Estimates, from a fitted model

Columns: ML-estimated elastic constant c33 [GPa]; ML-estimated bulk modulus [GPa]; ML-estimated formation enthalpy per atom [eV/at.]; ML-estimated volume per atom [Å³]; ML-estimated highest zone-centre phonon frequency [cm⁻¹]
Cs3Ni3Ge2Br13: 28.3 13.9 -1.09 32 273
F2: 11.0 4.01 -0.22 15.2 1108
CsO3: 34.8 15.9 -0.68 21 1188
MnAsN4: 157 72 0.20 13.2 1284
Tl3PS3: 35.4 21.0 -0.39 26 468
SrH2O2: 35.5 31.8 -2.01 12.0 3942
Sr5P3S12F: 72 40.9 -1.62 24 662
NdCr3OF10: 145 88 -3.27 12.4 690